Neural-network predictions for possibly hypothetical materials.

| compound | theory | remark | threshold voltage shift ΔVth [V] |
|---|---|---|---|
| a-SiO2/a-HfO2 heterostructure with a ternary oxide interlayer of 50 cation% Sr and 50 cation% Sm | ML-r2SCAN meta-GGA | a learned potential made the glass; this method failed a lab check; the HfO2 is largely crystalline | -0.880 |
| a-SiO2/a-HfO2 heterostructure with a ternary oxide interlayer of 75 cation% Ge and 25 cation% Be | ML-r2SCAN meta-GGA | a learned potential made the glass; this method failed a lab check; the HfO2 is largely crystalline | 0.012 |
| a-SiO2/a-HfO2 heterostructure with a ternary oxide interlayer of 75 cation% Nb and 25 cation% Be | ML-r2SCAN meta-GGA | a learned potential made the glass; this method failed a lab check; the HfO2 is largely crystalline | -0.119 |
| amorphous SiO2/HfO2 with an oxide layer of Ti, at 3.6×10¹⁴ cations/cm² | ML-r2SCAN meta-GGA | a learned potential made the glass; this method failed a lab check; the HfO2 is largely crystalline | -0.090 |
| a-SiO2/a-HfO2 heterostructure with a ternary oxide interlayer of 50 cation% Li and 50 cation% Ge | ML-r2SCAN meta-GGA | a learned potential made the glass; this method failed a lab check; the HfO2 is largely crystalline | -0.537 |
| amorphous SiO2/HfO2 with an oxide layer of 50% La and 50% Yb | ML-r2SCAN meta-GGA | a learned potential made the glass; this method failed a lab check; the HfO2 is largely crystalline | -0.468 |
| amorphous SiO2/HfO2 with an oxide layer of 75% B and 25% Eu | ML-r2SCAN meta-GGA | a learned potential made the glass; this method failed a lab check; the HfO2 is largely crystalline | -0.270 |
| amorphous SiO2/HfO2 with an oxide layer of 75% Bi and 25% Sm | ML-r2SCAN meta-GGA | a learned potential made the glass; this method failed a lab check; the HfO2 is largely crystalline | -0.669 |
| a-SiO2/a-HfO2 heterostructure with a ternary oxide interlayer of 75 cation% Ta and 25 cation% Nb | ML-r2SCAN meta-GGA | a learned potential made the glass; this method failed a lab check; the HfO2 is largely crystalline | -0.207 |
| a-SiO2/a-HfO2 heterostructure with a ternary oxide interlayer of 75 cation% In and 25 cation% U | ML-r2SCAN meta-GGA | a learned potential made the glass; this method failed a lab check; the HfO2 is largely crystalline | -0.113 |
| a-SiO2/a-HfO2 heterostructure with a ternary oxide interlayer of 75 cation% Ga and 25 cation% Bi | ML-r2SCAN meta-GGA | a learned potential made the glass; this method failed a lab check; the HfO2 is largely crystalline | -0.164 |
| (Ac,Ti)Ox-inserted amorphous SiO2/HfO2 at a cation dose of 10.9×10¹⁴ cm⁻² (50% Ac, 50% Ti) | ML-r2SCAN meta-GGA | a learned potential made the glass; this method failed a lab check; the HfO2 is largely crystalline | -0.376 |
| a-SiO2/a-HfO2 heterostructure with a ternary oxide interlayer of 75 cation% In and 25 cation% Dy | ML-r2SCAN meta-GGA | a learned potential made the glass; this method failed a lab check; the HfO2 is largely crystalline | -0.197 |
| a-SiO2/a-HfO2 heterostructure with a ternary oxide interlayer of 75 cation% U and 25 cation% Sc | ML-r2SCAN meta-GGA | a learned potential made the glass; this method failed a lab check; the HfO2 is largely crystalline | -0.176 |
| a-SiO2/a-HfO2 heterostructure with a ternary oxide interlayer of 75 cation% Ca and 25 cation% Ga | ML-r2SCAN meta-GGA | a learned potential made the glass; this method failed a lab check; the HfO2 is largely crystalline | -0.661 |
| amorphous SiO2/HfO2 with an oxide layer of 75% P and 25% Sc | ML-r2SCAN meta-GGA | a learned potential made the glass; this method failed a lab check; the HfO2 is largely crystalline | -0.395 |
| a-SiO2/a-HfO2 heterostructure with a ternary oxide interlayer of 50 cation% Tb and 50 cation% Te | ML-r2SCAN meta-GGA | a learned potential made the glass; this method failed a lab check; the HfO2 is largely crystalline | -0.496 |
| amorphous SiO2/HfO2 with an oxide layer of 50% Cs and 50% Hg | ML-r2SCAN meta-GGA | a learned potential made the glass; this method failed a lab check; the HfO2 is largely crystalline | -1.664 |
| a-SiO2/a-HfO2 heterostructure with a ternary oxide interlayer of 50 cation% Sc and 50 cation% Ti | ML-r2SCAN meta-GGA | a learned potential made the glass; this method failed a lab check; the HfO2 is largely crystalline | -0.070 |
| a-SiO2/a-HfO2 heterostructure with a ternary oxide interlayer of 75 cation% Be and 25 cation% V | ML-r2SCAN meta-GGA | a learned potential made the glass; this method failed a lab check; the HfO2 is largely crystalline | 0.089 |
| amorphous SiO2/HfO2 stack with a layer of ytterbium oxide | ML-r2SCAN meta-GGA | a learned potential made the glass; this method failed a lab check; the HfO2 is largely crystalline | -0.253 |
| amorphous SiO2/HfO2 with an oxide layer of 50% Tl and 50% Nb, at 10.9×10¹⁴ cations/cm² | ML-r2SCAN meta-GGA | a learned potential made the glass; this method failed a lab check; the HfO2 is largely crystalline | -0.644 |
| amorphous SiO2/HfO2 with a dipole layer of U oxide (3.6×10¹⁴ cations/cm²) | ML-r2SCAN meta-GGA | a learned potential made the glass; this method failed a lab check; the HfO2 is largely crystalline | -0.257 |
| a-SiO2/a-HfO2 heterostructure with a ternary oxide interlayer of 75 cation% Ge and 25 cation% V | ML-r2SCAN meta-GGA | a learned potential made the glass; this method failed a lab check; the HfO2 is largely crystalline | -0.131 |
| (Sr,Sm)Ox-inserted amorphous SiO2/HfO2 at a cation dose of 3.6×10¹⁴ cm⁻² (50% Sr, 50% Sm) | ML-r2SCAN meta-GGA | a learned potential made the glass; this method failed a lab check; the HfO2 is largely crystalline | -0.880 |
| a-SiO2/a-HfO2 heterostructure with a ternary oxide interlayer of 75 cation% Sn and 25 cation% Ho | ML-r2SCAN meta-GGA | a learned potential made the glass; this method failed a lab check; the HfO2 is largely crystalline | -0.090 |
| a-SiO2/a-HfO2 heterostructure with a ternary oxide interlayer of 75 cation% Tb and 25 cation% Ga | ML-r2SCAN meta-GGA | a learned potential made the glass; this method failed a lab check; the HfO2 is largely crystalline | -0.321 |
| a-SiO2/a-HfO2 heterostructure with a ternary oxide interlayer of 75 cation% Bi and 25 cation% Mg | ML-r2SCAN meta-GGA | a learned potential made the glass; this method failed a lab check; the HfO2 is largely crystalline | -0.658 |
| a-SiO2/a-HfO2 heterostructure with a ternary oxide interlayer of 75 cation% Ta and 25 cation% P | ML-r2SCAN meta-GGA | a learned potential made the glass; this method failed a lab check; the HfO2 is largely crystalline | -0.307 |
| amorphous SiO2/HfO2 with an oxide layer of 75% Y and 25% Ga | ML-r2SCAN meta-GGA | a learned potential made the glass; this method failed a lab check; the HfO2 is largely crystalline | -0.295 |
| amorphous SiO2/HfO2 with an oxide layer of 75% Sn and 25% Al | ML-r2SCAN meta-GGA | a learned potential made the glass; this method failed a lab check; the HfO2 is largely crystalline | 0.023 |
| a-SiO2/a-HfO2 heterostructure with a ternary oxide interlayer of 50 cation% Li and 50 cation% Sc | ML-r2SCAN meta-GGA | a learned potential made the glass; this method failed a lab check; the HfO2 is largely crystalline | -0.590 |